Predictions of a model fitted to DFT (not calculations).

When LiSmGe (P-62m, hexagonal) is calculated with ML-r2SCAN, the ε″ (interband, 1.5 eV) is 17. We ran ML-r2SCAN on Sr2BaIn2 (C2/c) and found that its ε″ (interband, 1.5 eV) is 18. When Sc2NbRh (P4/mmm, tetragonal) is calculated with ML-r2SCAN, the ε″ (interband, 1.5 eV) is 27. When TaAlGa5 (P4/mmm, tetragonal) is calculated with ML-r2SCAN, the ε″ (interband, 1.5 eV) is 34. When Ti3AuAl3 (Cmcm, orthorhombic) is calculated with ML-r2SCAN, the ε″ (interband, 1.5 eV) is 24. When Ti5Zn3Ni5Sn5Ge2 (Pm, monoclinic) is calculated with ML-r2SCAN, the ε″ (interband, 1.5 eV) is 26. We ran ML-r²SCAN+U on Ti4V3Ge3Bi2O16 (C2/m) and found that its ε″ (interband, 1.5 eV) is 3.2. When ordered HfIn0.5Ga1.5 (Imm2, orthorhombic) is calculated with ML-r2SCAN, the ε″ (interband, 1.5 eV) is 28. We ran ML-r2SCAN on YSc2Sr (P4mm, tetragonal) and found that its ε″ (interband, 1.5 eV) is 21. When La3NbRh4 (I4/mmm, tetragonal) is calculated with ML-r2SCAN, the ε″ (interband, 1.5 eV) is 27. When Pr2NbC2 (P4_2/mnm, tetragonal) is calculated with ML-r2SCAN, the ε″ (interband, 1.5 eV) is 18. We ran ML-r2SCAN on Hf3Ir2Zn (P4/mmm, tetragonal) and found that its ε″ (interband, 1.5 eV) is 26. We ran ML-r2SCAN on Pr5Ru3Zn2 (I2_13, cubic) and found that its ε″ (interband, 1.5 eV) is 32. We ran ML-r2SCAN on TiPtAu (P4/nmm) and found that its ε″ (interband, 1.5 eV) is 19. We ran ML-r2SCAN on Ca4Sn2F (I4/mmm, tetragonal) and found that its ε″ (interband, 1.5 eV) is 4.2. When ordered Ta0.2Nb0.8B (Immm, orthorhombic) is calculated with ML-r2SCAN, the ε″ (interband, 1.5 eV) is 26. We ran ML-r2SCAN on Ta2CuGa3 (P6_3/mmc, hexagonal) and found that its ε″ (interband, 1.5 eV) is 25. We ran ML-r2SCAN on LaMg4Ni (Pmma, orthorhombic) and found that its ε″ (interband, 1.5 eV) is 27. We ran ML-r2SCAN on ordered In0.5Ga1.5CuPt9 (P3m1, trigonal) and found that its ε″ (interband, 1.5 eV) is 31. When LaCu2Be2C (I4/mmm, tetragonal) is calculated with ML-r2SCAN, the ε″ (interband, 1.5 eV) is 17. We ran ML-r2SCAN on VPt2Al3 (P2_1/m, monoclinic) and found that its ε″ (interband, 1.5 eV) is 21. We ran ML-r²SCAN+rVV10 on Hf2PTe2 (R-3m, rhombohedral) and found that its ε″ (interband, 1.5 eV) is 8. When GaMn2Mo3 (P4/mmm, tetragonal) is calculated with ML-r2SCAN, the ε″ (interband, 1.5 eV) is 38. When Yb3SnN (Pm-3m) is calculated with ML-r2SCAN, the ε″ (interband, 1.5 eV) is 9.